Surrogate-model predictions

Ba(110) in contact with InTaO4(010) (wolframite type) was studied in ML-r2SCAN+rVV10 (remark: this method failed a lab check: a work of adhesion's change between two substrates), where its work of separation equals 2.25 J/m².

I41/amd YSi2(001) on Fdd2 Ba3P4(110) was studied in ML-r2SCAN+rVV10 (remark: this method failed a lab check: work of separation), where its work of separation equals 1.14 J/m².

Within ML-r2SCAN+rVV10, an Au(111) (Fm-3m)/SiO2(101) (I-42d) junction (remark: this method failed a lab check: work of separation) is found to have a work of separation of 1.51 J/m².

C2/c LiTa3O8(110) on Pnma ScAlO3(100) was studied in ML-r2SCAN+rVV10, where its work of separation equals 1.74 J/m².